crystal; space group; case; method; remark; result
K₂CaEuSb₂; P-4m2, no. 115; -; ML-r²SCAN+rVV10; -; estimated band gap E_g 0.53 eV
PbHf0.75Sn0.25O3/KNbO3 on LaInO3(001); -; -; an ML model of a dielectric-dependent hybrid + SOC; this method failed a lab check; ΔE_v (PbHf₀.₇₅Sn₀.₂₅O₃ relative to KNbO₃) 0.41 eV
La₇Cr₆N; C2/m, no. 12; -; ML-r2SCAN meta-GGA; -; bulk modulus B_0 39.6 GPa
junction between Ga₀.₄₃₇₅In₀.₅₆₂₅As and Zn₀.₄₃₇₅Hg₀.₅₆₂₅S, strained to GaAs (001); -; -; ML-HSE06 + SOC; this method failed a lab check; ΔE_v (In₀.₅₆₂₅Ga₀.₄₃₇₅As relative to Hg₀.₅₆₂₅Zn₀.₄₃₇₅S) 1.09 eV
Ag(001) deposited on Nb₂O₅(100); -; -; ML-r²SCAN+rVV10; this method failed a lab check; work of separation 0.73 J/m²
La₄O₄(PO₄)F; Pmn2₁, no. 31; -; ML-r2SCAN meta-GGA; without LO-TO splitting; maximum zone-center phonon frequency (no LO-TO splitting) 979 cm-1
a-Hf₁₅.₆Ti₁₁.₃Ta₅.₅O₆₇.₆; -; -; ML-r²SCAN with HSE06's shift; "a learned potential made the glass; this method failed a lab check"; estimated Tauc band gap 4.30 eV
SrMgRu₂Ge₂; P4mm, no. 99; -; ML-r2SCAN meta-GGA; -; formation energy per atom -0.46 eV/atom
NiPu₂F₁₂; P-1, no. 2; -; ML-r²SCAN+U+rVV10 and HSE06; -; static dielectric constant ε_0 5.85
SrCoCu₄F₁₂; C2/m, no. 12; -; ML-r²SCAN+U; -; m_h* 20.7 m0
amorphous Si31Te30Bi22Ta17 oxide; -; -; ML-r²SCAN+rVV10; a learned potential made the glass; density 5.72 g cm⁻³
Ta₂Pd₃Se₈; Pbam, no. 55; W_Ta center; ML-r²SCAN with HSE06 band edges; further charges may be stable; trap level E_t − E_v (+/0) 0.98 eV
amorphous Si87Fe7Zn6 oxide; -; -; ML-r2SCAN meta-GGA; a learned potential made the glass; static relative permittivity ε_r 4.30
Ac₇Ta₃W₄O₃₀; P-1, no. 2; -; ML-r²SCAN+rVV10; -; bulk modulus B_0 124 GPa
interface between Zr₃Zn and a-ZrO₂; -; -; ML-r2SCAN meta-GGA; a learned potential made the glass; W_sep (unrelaxed) 3.79 J/m²
NOCl; P2₁/c, no. 14; (11-1) facet; ML-r2SCAN meta-GGA; -; ionization energy 7.37 eV
Sr5Hf3Ta5Ga4Os10; C2; (11-2) surface; ML-r2SCAN meta-GGA; -; surface energy σ 1.57 J/m²
SrMoO₄; P2₁/c, no. 14; N_O center; ML-r²SCAN with HSE06 band edges; further charges may be stable; trap level E_t − E_v (+/0) 2.33 eV
a-B₂₈.₅Si₁₂.₂O₄₃.₉N₁₅.₄; -; -; ML-r²SCAN+rVV10; a learned potential made the glass; E-modulus 59 GPa
Mn₂AgAu₉; P4/mmm, no. 123; (100) facet; ML-r2SCAN meta-GGA; -; E_vac − E_F 4.77 eV
rhombohedral NdAlO₃; -; -; ML-r²SCAN+rVV10; 4f levels left out; estimated band gap E_g 4.73 eV
amorphous Si85As15 oxide; -; -; ML-r2SCAN meta-GGA; a learned potential made the glass; static relative permittivity ε_r 4.08
BaRh₆GeSb₃; P-6m2, no. 187; -; ML-r2SCAN meta-GGA; -; free-carrier plasma frequency 3.02 eV
MgZn₂(NH₃)₂F₆; P-3, no. 147; (01-11) facet; ML-r²SCAN+rVV10; -; ionization energy 7.19 eV
Pt5Cu2Ge; Pbam; (010) surface; ML-r2SCAN meta-GGA; -; E_vac − E_F 5.09 eV
monolayer WSi₂N₄/Ni(111); -; -; ML-r²SCAN+rVV10; -; W_ad (unrelaxed) 0.51 J/m²
film of orthorhombic Ru₂Si(001) on zircon-type HfSiO₄(110); -; -; ML-r²SCAN+rVV10 with HSE06 band edges; this method failed a lab check; φ_Bn 2.47 eV
Mg₂Zr₂Zn₂CoCu; P4/mmm, no. 123; -; ML-r2SCAN meta-GGA; -; free-carrier plasma frequency 3.15 eV
junction between In₀.₅₆₂₅Ga₀.₄₃₇₅As₀.₅Sb₀.₅ and InAs, strained to GaSb (001); -; -; ML-HSE06 + SOC; this method failed a lab check; ΔE_c (InAs relative to In₀.₅₆₂₅Ga₀.₄₃₇₅As₀.₅Sb₀.₅) -0.36 eV
a-Hf₂₈.₆Ba₇.₁O₆₄.₃; -; -; ML-r2SCAN meta-GGA; a learned potential made the glass; static relative permittivity ε_r 17.1
BL Nb₂PdSe₆; -; -; ML-r²SCAN+rVV10; this method failed a lab check; work of separation 0.355 J/m²
monolayer ZrNCl/AuIn₂(111); -; -; ML-r²SCAN+rVV10; -; W_ad (unrelaxed) 0.29 J/m²